Rough figures, taken from calculations and perturbed at random.

For the binding energy for S_As^{+1} + H_i^{+1} → (S_As-H_i)^{+2} (energy released on pairing) of a S_As-H_i pair in GaAs, approximate r2SCAN yields about -0.71 eV.
For the point defect Mg_Sn in cassiterite (SnO2), the ε(−1/−2) − E_v at the approximate r2SCAN level of theory is about 1.0 eV.
Using approximate r2SCAN+rVV10 with HSE06 band edges, we find that the VBM of the bottom layer relative to the top layer for a bilayer with BiOCl on top of Mg(OH)2 (remark: unreliable, as it has next to no gap; this method failed a lab check: barrier for holes) is about 2.0 eV.
Note on P4/mmm K2PdCl4(001) on F-43m BAs(110): VBM of the film relative to the substrate with approximate r2SCAN+rVV10 with HSE06 band edges is -0.70 eV.
Result for an Al_Hf-F_O pair in ordered Hf0.5Zr0.5O2 (Pc, alloy in an ordered configuration), approximate HSE06 level, E_c − ε(+1/0): 4.69 eV.
Within the approximate HSE06 approximation, the [0 1 0] migration barrier for Mg migration by the interstitial mechanism in Al2O3 (C2/m, θ-phase, charge +2) takes the value 0.96 eV.
When a B_C-V_Si pair in 4H-SiC (remark: B_C–v_Si(0) can rearrange into a lower defect; B_C–v_Si can rearrange into a lower defect; v_Si can rearrange into a lower defect) is treated with approximate HSE06, the binding energy for neutral pair from neutral constituents (energy released on pairing) is about 2.0 eV.
Note on an O_N-F_i pair in GaN (remark: F_i can rearrange into a lower defect): binding energy for neutral pair from neutral constituents (energy released on pairing) with approximate HSE06 is 3.9 eV.
For the unrelaxed work of adhesion for the interface between largely disordered TlW and a-HfO2, with 2 O/nm² at the interface (remark: a learned potential made the glass), the approximate r2SCAN value is 2.59 J/m^2.
Checked the approximate r2SCAN vacancy–solute binding energy (positive values indicate attraction) for Re migration by the vacancy mechanism in Au (Fm-3m, fcc, on Au's site, paired with a vacancy of Au) and got 0.05 eV.
The VBM of the first layer relative to the second layer that approximate HSE06 + spin-orbit coupling assigns to the interface of In0.25Al0.75As0.375Sb0.625 with InAs on a (001) InAs substrate is about 0.0 eV.
In the approximate HSE06 + spin-orbit coupling description of InP/In0.75Al0.125Ga0.125As on InP(001), the CBM of the second layer relative to the first layer is -0.3 eV.
